Estimates for ideal, clean interfaces

[ML-predicted r2SCAN+rVV10] CaNb2O4(010) (Pbcm) grown on MgBe2N2(0001) (P-3m1): work of separation W_sep = 0.58 J/m²